Estimates, from a fitted model

# ML-estimated energy gap [eV]; ML-estimated melting point T_m [K]; ML-estimated formation enthalpy [eV atom⁻¹]; ML-estimated highest zone-centre phonon frequency [wavenumbers]
MnNi(GeN2)2: 2.15 1529 -0.28 807
Rb2AgAlBr6: 3.82 647 -1.53 339
Ag2.8Cu1.2Ta2Se11: 1.31 979 -0.43 278
NdMgZnAsO2: 1.99 1792 -2.22 506
SbH2Cl6O2: 2.81 273 -0.73 1921
Bi2Ca2S5: 1.34 1327 -1.23 293
Li2Mg2W3O12: 4.39 1260 -2.48 974
Sn2SbS1.96Se0.04I3: 1.60 675 -0.40 279
Ca0.8Ge0.2Se: 2.33 1687 -1.80 213
P212121 YbH5Se2O8: 3.92 788 -1.48 2260
NaNdO8W2: 4.28 1539 -2.67 921
CsLiWO4: 5.15 1064 -2.38 960
Na3O6SbZn2: 3.70 1557 -1.87 613
K1.56Cs0.44MoO4: 4.67 1147 -2.23 925
GdTa2Tl3Se8: 1.03 1223 -0.91 267
NbY2RhO7: 2.12 2070 -2.98 790